Machine-learning estimates, not calculations

formula; symmetry; case; functional; binding energy (positive if they attract) (Mg_Si(-2) + S_C(+2) → Mg_Si–S_C(0)) [eV]
4H-SiC; P63mc; Mg_Si substitution next to a S_C substitution; estimated HSE06; 2.67